{"formula": "Ba0.5Sr0.5TiO3/SrSnO3 on Sr0.5Pb0.5HfO3(001)", "xc": "an ML model of a dielectric-dependent hybrid + spin-orbit coupling", "remark": "this method failed a lab check", "CBO (SrSnO3 relative to Ba0.5Sr0.5TiO3) [eV]": 0.00}
{"formula": "Ba2CuNb3O10", "sg": "I4/mcm, no. 140", "xc": "ML-r2SCAN meta-GGA", "optical dielectric constant calculated with r2SCAN": 5.91}
{"formula": "HfGa3/AlGaSb2 (001) stack", "xc": "ML-r2SCAN meta-GGA", "interfacial energy [J m-2]": 0.98}
{"formula": "GaPbBr3", "sg": "Cmcm", "xc": "ML-HSE06 hybrid DFT", "predicted energy gap [eV]": 2.90}
{"formula": "bilayer Ti5As2Se4", "xc": "ML-r2SCAN+rVV10", "remark": "this method failed a lab check", "interfacial work of separation [J m-2]": 0.388}
{"formula": "Ti2CO3", "sg": "P63/mmc, no. 194", "xc": "ML-r2SCAN meta-GGA", "bulk elastic modulus [GPa]": 181}
{"formula": "zirconium", "sg": "P6/mmm, no. 191", "case": "dilute Ga solute", "xc": "ML-r2SCAN meta-GGA", "solution energy relative to the elemental solute [eV]": -0.85}
{"formula": "Zr2Ge", "sg": "P-3m1", "case": "(01-12) surface", "xc": "ML-r2SCAN meta-GGA", "electron work function [eV]": 3.73}
{"formula": "Sc8Ga3Si6Ge6", "sg": "Cmcm, no. 63", "xc": "ML-r2SCAN meta-GGA", "plasma energy ħω_p [eV]": 3.20}
{"formula": "Ba5Bi8Zn4O21", "sg": "I4/m, no. 87", "xc": "ML-r2SCAN meta-GGA", "remark": "without LO-TO splitting", "highest optical phonon frequency at Γ [1/cm]": 646}
{"formula": "Ag2ZnTiO4", "sg": "Pc, no. 7", "case": "(001) facet", "xc": "an ML model of the study of adsorption in HSE06 (starting from r2SCAN's structures)", "hybrid-DFT (HSE06) adsorption energy for *F [eV]": 1.44}
{"formula": "InAs/Al0.9375In0.0625Sb (substrate: In0.125Al0.875Sb(001))", "xc": "ML-HSE06 + spin-orbit coupling", "remark": "this method failed a lab check", "CBO (In0.0625Al0.9375Sb relative to InAs) [eV]": 1.49}
{"formula": "LiIn4P3Te2", "sg": "P-1, no. 2", "xc": "ML-r2SCAN and r2SCAN+rVV10", "static k value": 12.1}
{"formula": "RbNaSnHg3Te4Se2", "sg": "P21/m, no. 11", "xc": "ML-HSE06 with spin-orbit coupling where it matters, averaged at 300 K, over all directions", "average hole effective mass (HSE06) [m_e]": 0.62}
{"formula": "BaBAsS5", "sg": "P3221, no. 154", "case": "(10-10) facet", "xc": "ML-r2SCAN meta-GGA", "E_vac − E_VBM [eV]": 5.89}
{"formula": "BaSrGe10Au4", "sg": "Immm, no. 71", "xc": "ML-r2SCAN meta-GGA", "formation energy from the elements [eV atom⁻¹]": -0.23}
{"formula": "Ca2GaF8", "sg": "C2/m", "xc": "ML-r2SCAN meta-GGA", "hole mass [m_e]": 8.5}
{"formula": "TaC (100)–ML BiOCl interface", "xc": "ML-r2SCAN+rVV10", "work per unit area to rigidly separate the interface [J m-2]": 0.48}
{"formula": "melt-quenched amorphous SiScOx (Si:Sc = 80:20)", "xc": "ML-r2SCAN meta-GGA", "remark": "a learned potential made the glass", "predicted band gap including tail states [eV]": 4.47}
{"formula": "crystalline MoTaN2 on amorphous Al2O3", "xc": "ML-r2SCAN meta-GGA", "remark": "a learned potential made the glass; this method failed a lab check", "effective workfunction Φ_eff [eV]": 4.86}
{"formula": "amorphous Cu57Sr26Si17 oxynitride with 27% N", "xc": "ML-r2SCAN+rVV10", "remark": "a learned potential made the glass", "tensile modulus [GPa]": 68}
{"formula": "NdTa4Sn2", "sg": "C2/m", "case": "(11-2) surface", "xc": "ML-r2SCAN meta-GGA", "electron work function [eV]": 4.04}
{"formula": "ScHfCN", "sg": "C2/m, no. 12", "xc": "ML-r2SCAN meta-GGA", "shear modulus μ [GPa]": 179}
{"formula": "orthorhombic MoP2 (111)/cubic AlSb (100) interface, fit 2", "xc": "ML-r2SCAN+rVV10 with HSE06 band edges", "remark": "this method failed a lab check", "Schottky barrier height for electrons [eV]": 1.07}
{"formula": "Zr2Cu/GaN (0001) stack", "xc": "ML-r2SCAN with HSE06 band edges", "remark": "this method failed a lab check", "Schottky barrier height for electrons [eV]": 1.01}
{"formula": "Ag2SnAuS4", "sg": "Pmm2, no. 25", "xc": "ML-HSE06 hybrid DFT", "predicted energy gap [eV]": 0.00}
{"formula": "β-AlGaO3/β-Al1.5In0.25Ga0.25O3 (substrate: β-Al0.25Ga1.75O3(−201))", "xc": "an ML model of a dielectric-dependent hybrid + spin-orbit coupling", "remark": "this method failed a lab check", "CBO (β-Al1.5In0.25Ga0.25O3 relative to β-AlGaO3) [eV]": 0.17}
{"formula": "La3Zr2B3Se2O11", "sg": "P-1", "case": "at 300 K", "xc": "ML-r2SCAN meta-GGA", "k_L (no isotope scattering) [W m-1 K-1]": 2.62}
{"formula": "K6Hf3Mg5TeSe13", "sg": "P2/m", "xc": "ML-r2SCAN+rVV10", "predicted energy gap [eV]": 0.99}
{"formula": "CuTe/SiGe (110) stack", "xc": "ML-r2SCAN meta-GGA", "interfacial energy [J m-2]": 0.54}
{"formula": "TaVGaC", "sg": "P-6m2, no. 187", "case": "v(Ga) migration, path: the easiest", "xc": "ML-r2SCAN on a learned potential's paths", "migration energy [eV]": 0.61}
{"formula": "amorphous Ge26Si14S48Te12", "xc": "an ML model of a learned potential", "mass density [g/cc]": 3.01}